Machine-learning estimates, not calculations

Calculations on cubic RuAl(100) covered by fcc Au(100) with surrogate r²SCAN+rVV10 yield a work of separation per unit area of 4.21 J m⁻².

Calculations on cubic KZnF3(110) covered by hexagonal Ti3Se4(10-10) with surrogate r²SCAN+rVV10 (remark: this method failed a lab check: work of separation) yield a work of separation per unit area of 1.07 J m⁻².

Calculations on δ-Ni2Si(100) covered by fluorite-type NiSi2(110) with surrogate r²SCAN+rVV10 yield a work of separation per unit area of 3.08 J m⁻².

Calculations on orthorhombic Co2Si(100) covered by tetragonal MnGa(001) with surrogate r²SCAN+rVV10 yield a work of separation per unit area of 4.78 J m⁻².

With surrogate r²SCAN+rVV10, we obtain for rock-salt NaI(100) covered by CsCl-type TbZn(100) (remark: this method failed a lab check: work of separation) a work of separation per unit area of 0.57 J m⁻².

Calculations on Cmcm CaAg(001) on Pm-3m TiIr3(100) with surrogate r²SCAN+rVV10 yield a work of separation per unit area of 3.16 J m⁻².

Calculations on Pb(001) on a LaOCl(001) (matlockite type) substrate with surrogate r²SCAN+rVV10 (remark: this method failed a lab check: a work of adhesion's change between two substrates) yield an interface separation energy of 0.28 J m⁻².

Calculations on hexagonal MoSe2(0001) covered by cubic PrB6(111) with surrogate r²SCAN+rVV10 (remark: this method failed a lab check: work of separation) yield a work of separation per unit area of 0.44 J m⁻².

Calculations on rhombohedral BaTiO3(11-20) covered by cubic LaCd(110) with surrogate r²SCAN+rVV10 (remark: this method failed a lab check: work of separation) yield a work of separation per unit area of 2.29 J m⁻².

With surrogate r²SCAN+rVV10, we obtain for fcc Pb(100) covered by tetragonal CoSn2(101) a work of separation per unit area of 0.95 J m⁻².

With surrogate r²SCAN+rVV10, we obtain for cubic NaBr(100) covered by orthorhombic FeB(210) (remark: this method failed a lab check: work of separation) a work of separation per unit area of 0.55 J m⁻².

Calculations on P63/mmc Pm(0001) on P213 FeSi(100) with surrogate r²SCAN+rVV10 (remark: this method failed a lab check: work of separation) yield a work of separation per unit area of 3.51 J m⁻².

With surrogate r²SCAN+rVV10, we obtain for Zr(0001) on a Pd2Si(10−11) (Fe2P type) substrate (remark: this method has passed no lab check, and failed one on pairs that react) an interface separation energy of 3.79 J m⁻².

With surrogate r²SCAN+rVV10, we obtain for Cmce KO(010) on F-43m CdSe(110) a work of separation per unit area of 0.36 J m⁻².

Calculations on Pnma IrGe(001) on P212121 Rb2S5(001) with surrogate r²SCAN+rVV10 (remark: this method failed a lab check: work of separation) yield a work of separation per unit area of 0.93 J m⁻².

With surrogate r²SCAN+rVV10, we obtain for orthorhombic BaPd(010) covered by CaCu5-type YCo5(10-10) a work of separation per unit area of 2.22 J m⁻².

With surrogate r²SCAN+rVV10, we obtain for δ-UO3(110) covered by Cu3Au-type PaIr3(100) (remark: this method failed a lab check: work of separation) a work of separation per unit area of 2.71 J m⁻².

With surrogate r²SCAN+rVV10, we obtain for Fm-3m Mg2Ge(111) on R-3m TlErS2(0001) a work of separation per unit area of 0.33 J m⁻².

Calculations on tetragonal MnIr(110) covered by tetragonal NbPd3(101) with surrogate r²SCAN+rVV10 yield a work of separation per unit area of 4.44 J m⁻².

With surrogate r²SCAN+rVV10, we obtain for tetragonal CdZnTe2(100) [zincblende (110)] covered by hexagonal VB2(10-12) (remark: this method failed a lab check: work of separation) a work of separation per unit area of 1.57 J m⁻².

Calculations on Pnma GeSe(100) on R-3m NaInS2(10-14) with surrogate r²SCAN+rVV10 yield a work of separation per unit area of 0.34 J m⁻².

Calculations on Ce(111) on SiC(10−10) (4H structure) with surrogate r²SCAN+rVV10 (remark: this method failed its lab check) yield an interface separation energy of 3.58 J m⁻².

Calculations on trigonal MgBe2N2(0001) covered by trigonal CaZn2P2(0001) with surrogate r²SCAN+rVV10 yield a work of separation per unit area of 0.57 J m⁻².

Calculations on AlB2-type ThNi2(0001) covered by monoclinic Pd7Se2(100) with surrogate r²SCAN+rVV10 yield a work of separation per unit area of 3.55 J m⁻².

With surrogate r²SCAN+rVV10, we obtain for cubic ScPt(110) covered by hexagonal Sc5Si3(10-10) a work of separation per unit area of 2.87 J m⁻².

Calculations on orthorhombic GdAlO3(001) covered by hexagonal Tm(10-10) with surrogate r²SCAN+rVV10 (remark: this method failed a lab check: work of separation) yield a work of separation per unit area of 2.4 J m⁻².

With surrogate r²SCAN+rVV10, we obtain for cubic Cu3TaS4(100) covered by cubic Cu3NbS4(100) a work of separation per unit area of 1.26 J m⁻².

Calculations on tetragonal Sr3Ti2O7(001) covered by tetragonal CdZnTe2(001) [zincblende (100)] with surrogate r²SCAN+rVV10 yield a work of separation per unit area of 0.62 J m⁻².

With surrogate r²SCAN+rVV10, we obtain for cubic AlP(110) covered by rhombohedral Th3N4(01-15) a work of separation per unit area of 1.42 J m⁻².

Calculations on cubic CoCr2O4(100) covered by tetragonal Ba2ZrO4(001) with surrogate r²SCAN+rVV10 yield a work of separation per unit area of 1.71 J m⁻².

Calculations on tetragonal BAsO4(100) covered by CaFe2O4-type SrIn2O4(100) with surrogate r²SCAN+rVV10 yield a work of separation per unit area of 0.52 J m⁻².

Calculations on monoclinic Pd7Se2(001) covered by tetragonal HfSiS(001) with surrogate r²SCAN+rVV10 yield a work of separation per unit area of 1.13 J m⁻².